Estimates, from a fitted model

# ML-estimated heat conductivity [W/(m K)]; ML-estimated thermal expansion coefficient [×10⁻⁶ K⁻¹]; ML-estimated bulk modulus B [GPa]
Fe3 O6 Si2 is 3.35, 9, 132
Gd2 Mo5 Na2 O18 is 2.58, 13, 77
Ni1 Sb2 Se5 Sr1 is 0.67, 16, 36.7
Cd2Ge is 12.1, 18, 59
Er0.7Dy0.3Al2 is 16.5, 13, 85
Cs3Bi0.1Sb0.9Se3 is 0.438, 29, 12.9
Ta3N4 is 12.8, 6.8, 289
Na3Pr0.85Nd0.15B2O6 is 1.64, 14, 75
Ag1 Sb2 Zr1 is 16.9, 14, 87
Y0.005Sr1.995Nb2O7 is 1.40, 11, 110
Ir0.91Ga0.09 is 54, 6.9, 337
La8 Ni18 P11 is 8.3, 12, 123
Lu3 Na3 O7 Pb1 is 1.77, 13, 94
Ti1.007S0.4Se1.6 is 3.11, 17, 41.1
Ru0.96Co0.04S1.92 is 15.8, 7.4, 188
Br1 La2 Os1 is 1.48, 13, 48.7
Sn4 Sr3 is 4.63, 18, 37.7
K0.3Na0.7Br is 1.77, 40, 18.5
LiY0.96Er0.04F4 is 5.2, 12, 82
Dy2 Er2 Lu2 O21 Si6 is 3.79, 3.6, 159
Br5 Fe1 Y1 is 0.93, 21, 17.3
YbZn1.9Mg0.1Bi2 is 1.62, 16, 46.3
LaNa(SeO4)2 is 2.01, 15, 68
Mn0.95Al0.05CuO2 is 4.84, 7.4, 126